* AgAuLi2(1 0 0) surface (space group No. 225): ML-DFT-r2SCAN ΔE_ads(NH2) at the r²SCAN level -0.84 eV
* AgAlHg2Se4 (space group No. 121): ML-DFT-r2SCAN bulk modulus B 53 GPa
* GeHf2O6 (space group No. 141): ML-DFT-HSE06 predicted band-gap energy 6.14 eV
* silinaite (NaLiSi2O5·2H2O), Si vacancy: ML-DFT-HSE06 (remark: further charges may be stable) charge-state transition level (+/0) referenced to the VBM 2.21 eV
* Ga3Ge2Pt6Sn(3 0 2) surface (space group No. 4): ML-DFT-PBEsol surface energy γ 1.21 J/m²
* Hf3O12Rh4 (space group No. 2): ML-PBE0 ε(0) 16.9
* Au9O13VY4(1 0 0) surface (space group No. 110): ML-r²SCAN+U ionization potential (IP) 5.12 eV
* Ca8FePt3 (space group Immm): ML-DFT-r2SCAN plasma frequency 2.04 eV